1. CaAs2O2 in No. 139: ML-r2SCAN+rVV10 estimated E_g 0.0 eV
2. VCoGa5 in No. 123, (101) slab: ML-r2SCAN vacuum work function 4.3 eV
3. Sr3Co2O6 in R-3c: ML-r2SCAN+rVV10 incompressibility 128 GPa
4. CuAs2 in Pnnm, (110) surface: ML-RPBE DFT-RPBE adsorption energy E_ads of H 0.2 eV
5. amorphous S68Ca32 oxide: ML-r2SCAN+rVV10 (remark: a learned potential made the glass) mass density 3.0 g/cm3
6. O-terminated diamond(100) contacted by ScCu: ML-r2SCAN areal energy density of the interface -6.7 J/m2
7. trirutile zinc antimonate, N substituting for O (N_{O}): ML-HSE06 (remark: further charges may be stable) transition level ε(+/0) measured from the VBM 0.2 eV
8. PrScSiO5 in No. 15: ML-r2SCAN+rVV10 formation energy from the elements -3.6 eV per atom